## Ti₅Si₃ on AlGaAs₂(001)
ML-r2SCAN meta-GGA results
interface energy: 0.60 J/m²

## TaRu on Cd2SeTe(110)
ML-r2SCAN meta-GGA results
interface energy: 0.63 J/m²

## Be₂Fe on O-terminated diamond(111)
ML-r2SCAN meta-GGA results
interface energy: -6.08 J/m²

## YPd₃ on 4H-SiC(0001̄)
ML-r2SCAN meta-GGA results
interface energy: 1.23 J/m²